Surrogate-model predictions

{"compound": "SiC", "space_group": "F-43m", "system": "Hf migration by the interstitial mechanism, 3C, charge 0", "method": "ML-predicted r²SCAN", "migration barrier [eV]": 1.65}